Q: What does ML-r2SCAN meta-GGA give for an amorphous SiO2/HfO2 stack with an oxide layer whose cations are 50% calcium and 50% vanadium (remark: a learned potential made the glass; this method failed a lab check; the HfO2 is largely crystalline)?
A: The V_th shift is -0.46 V.

Q: What does ML-r2SCAN meta-GGA give for CuAuF5 (P-1) (at 300 K)?
A: The lattice thermal conductivity without isotope scattering is 2.2 W/m-K.

Task: estimate the ML model of a learned potential result for amorphous Se-As (36 at.% As, balance Se).
Answer: density (d) 4.2 g/cm3

Q: What does ML-r2SCAN meta-GGA give for amorphous Co66B31Nb3 (remark: a learned potential made the glass)?
A: The mass per unit volume is 8.1 g/cm3.